formula; space group; case; method; remark; result
MgGeO3; Cc; Al on Ge's site; ML-HSE06 hybrid DFT; further charges may be stable; trap level Et − Ev (+/0) 0.47 eV
KNaTe; Pnma; substitutional terbium on the tellurium site (TbTe); ML-r²SCAN+rVV10 with HSE06 band edges; "further charges may be stable; 4f levels left out"; acceptor ionization energy (0/-) 2.57 eV
Pd8TeSe2; C2/m; (131) surface plane; ML-r2SCAN meta-GGA; -; vacuum work function 4.88 eV
SrLaCuSe3; P2_1/m; -; ML-r²SCAN+rVV10; -; enthalpy of formation -1.82 eV/atom
MnIrVS4; Cm; -; ML-r2SCAN meta-GGA; -; predicted E_gap 0.12 eV
cubic AgIn5S8; -; vacancy on the sulfur sublattice (VS); ML-HSE06 hybrid DFT; further charges may be stable; trap level Et − Ev (+/0) 0.96 eV
hexagonal NbB2 (0001)/tetragonal CuAlS2 (101) junction; -; -; ML-r²SCAN+rVV10; this method failed a lab check; W_sep 2.44 J m⁻²
monolayer SnS2 on Pd(100); -; -; ML-r²SCAN+rVV10 with HSE06 band edges; this method failed a lab check; n-type Schottky barrier 0.39 eV
Li3NdAs2; P-3m1; (01-11) surface plane; ML-RPBE; -; RPBE-calculated adsorption energy E_ads for HCOO -1.62 eV
La3Se4/AlN (0001) Schottky junction; -; -; ML-r²SCAN with HSE06 band edges; this method failed a lab check; n-type Schottky barrier 1.15 eV
Zr3Ag/Al2O3 interface; -; -; ML-r2SCAN meta-GGA; "a learned potential made the glass; this method failed a lab check"; effective work function (EWF) 3.72 eV
Rb4Ba3Bi3WF24; P-1; -; ML-r²SCAN+U; -; enthalpy of formation -3.20 eV/atom
ordered Cd0.2Zn0.8Te0.8Se0.2; Imm2; substitutional lithium on the zinc site (LiZn); ML-r²SCAN+rVV10 with HSE06 band edges; further charges may be stable; acceptor ionization energy (0/-) 0.03 eV
double perovskite Sr2YOsO6; -; -; ML-r²SCAN+U; without LO-TO splitting; highest optical phonon frequency at Γ 781 1/cm
Ru; Im-3m; dilute Mn dopant; ML-r2SCAN meta-GGA; -; solution energy relative to the elemental solute -0.25 eV
NiCSe2O5; C2/c; interstitial nickel (Ni_i) diffusion, ion charge: 2, path: the easiest; ML-r²SCAN on a learned potential's paths; -; migration energy 0.97 eV